Estimated by a model fitted to DFT

Task: estimate the ML-HSE06 result for an interstitial Li atom next to one Mo atom in place of a host B atom in hexagonal BN (remark: shallow levels aren't counted).
Answer: energy of the 0/-1 transition above the valence band top 5.19 eV

Q: What does ML-predicted HSE06 give for a single N atom replacing O in the first coordination shell of one Nb atom in place of a host Al atom in θ-Al2O3?
A: The complex binding energy, N_O(+1) + Nb_Al(+2) → N_O–Nb_Al(+3) is -1.01 eV.

Q: What does surrogate HSE06 give for a nearest-neighbor pair of an extra, interstitial Na atom and Cl in place of one O atom in baddeleyite (ZrO2)?
A: The charge-conserving binding energy for Cl_O(+1) + Na_i(+1) → Cl_O–Na_i(+2) is 0.01 eV.

Q: What does estimated r2SCAN give for interstitial manganese diffusion in GaAs [F-43m] (zinc-blende, charge +3)?
A: The migration energy is 0.85 eV.

Task: estimate the ML-estimated HSE06 result for the nearest-neighbour pair of the H interstitial and substitutional Ge on the Si site in 4H-SiC (remark: shallow levels aren't counted).
Answer: ε(+1/-1) referenced to the valence band edge 1.85 eV

Q: What does ML-estimated HSE06 give for Al occupying one W site with an interstitial Be atom as its nearest neighbour in 2H-WSe2?
A: The binding energy (positive if they attract) (Al_W(-2) + Be_i(+2) → Al_W–Be_i(0)) is 2.06 eV.

Task: estimate the ML-estimated HSE06 result for Y on the Sr sublattice immediately neighbouring Sn at a site normally held by Sr in tetragonal SrTiO3 [I4/mcm].
Answer: complex binding energy with E_F at the host's own trapped hole's level -0.07 eV

Task: estimate the ML-estimated r2SCAN result for vacancy-mediated Cu_N (V_N partner) in rock-salt TiN.
Answer: hopping barrier for long-range diffusion 4.18 eV

Q: What does ML-estimated HSE06 give for Nb substituting for In and a single In vacancy side by side in bixbyite In2O3 (remark: shallow levels aren't counted)?
A: The thermodynamic charge transition level (+3/+2) from the valence band is 0.14 eV.

Task: estimate the ML-r2SCAN result for Ge_Zn bound to a nearest-neighbour Zn vacancy in the -2 charge state in ZnO [P63mc] (wurtzite).
Answer: hopping barrier for long-range diffusion 1.31 eV

Task: estimate the ML-HSE06 result for the first-neighbour pair formed by the Se-on-Si substitution and a single Cu interstitial in SiGe, ordered as zinc blende (the real alloy is random).
Answer: binding energy (positive if they attract) (Se_Si(0) + Cu_i(+1) → Se_Si–Cu_i(+1)) 0.6 eV

Q: What does ML-HSE06 give for a Na_Ge substitution paired with an extra, interstitial carbon atom in rutile GeO2?
A: The pair binding energy for a Fermi level at the conduction band's bottom is 1.34 eV.

Task: estimate the ML-predicted HSE06 result for the Se_O-O_i pair in beta-Ga2O3 [C2/m].
Answer: pair binding energy at total charge +5 0.71 eV

Q: What does ML-HSE06 give for the Ge_Si-Si_Hf complex in zircon-type HfSiO4 (remark: shallow levels aren't counted)?
A: The transition level above valence band (+1/0) is 0.6 eV.

Task: estimate the surrogate HSE06 result for the In-on-Si substitution immediately neighbouring an extra K atom between lattice sites in orthorhombic Si2N2O (remark: shallow levels aren't counted).
Answer: depth of the +1/0 level below the CBM 6.29 eV

Task: estimate the surrogate HSE06 result for calcium on the aluminum site paired with sulfur at an arsenic site in zinc-blende AlAs [F-43m].
Answer: binding energy for E_F pinned at mid-gap 0.95 eV